Surrogate-model predictions for materials that may not exist (not first-principles results):

Within ML-HSE06+SOC, the interface of AlP0.5Sb0.5 with Zn0.125Mg0.875S0.375Te0.625, (001) orientation, at the in-plane lattice constant of ZnTe (remark: this method failed a lab check) is found to have a CBM of Zn0.125Mg0.875S0.375Te0.625 relative to AlP0.5Sb0.5 of 0.5 eV.
Within ML-HSE06+SOC, the interface of CdS0.5625Te0.4375 with In0.5Al0.0625Ga0.4375Sb, (001) orientation, at the in-plane lattice constant of GaAs (remark: this method failed a lab check) is found to have a CBM of In0.5Al0.0625Ga0.4375Sb relative to CdS0.5625Te0.4375 of 0.3 eV.
the interface of AlAs with In0.25Al0.75As0.6875Sb0.3125, (001) orientation, at the in-plane lattice constant of In0.25Ga0.75As was studied in ML-HSE06+SOC (remark: this method failed a lab check), where its CBM of In0.25Al0.75As0.6875Sb0.3125 relative to AlAs equals 0.2 eV.
Within ML-HSE06+SOC, the interface of AlAs with InP, (001) orientation, at the in-plane lattice constant of GaAs (remark: this method failed a lab check) is found to have a CBM of InP relative to AlAs of -0.3 eV.
Within ML-HSE06+SOC, the interface of Hg0.1875Zn0.8125S0.125Te0.875 with MgS, (001) orientation, at the in-plane lattice constant of InP (remark: this method failed a lab check) is found to have a CBM of MgS relative to Hg0.1875Zn0.8125S0.125Te0.875 of 0.5 eV.
Within ML-HSE06+SOC, the interface of CdS with In0.5625Al0.4375P, (001) orientation, at the in-plane lattice constant of InP (remark: this method failed a lab check) is found to have a CBM of In0.5625Al0.4375P relative to CdS of 0.7 eV.
Si/In0.0625Al0.9375As on GaAs(001) was studied in ML-HSE06+SOC (remark: this method failed a lab check), where its CBM of In0.0625Al0.9375As relative to Si equals 0.7 eV.
AlAs0.1875Sb0.8125/Al0.875Ga0.125Sb on In0.75Al0.25As(001) was studied in ML-HSE06+SOC (remark: this method failed a lab check), where its CBM of Al0.875Ga0.125Sb relative to AlAs0.1875Sb0.8125 equals 0.0 eV.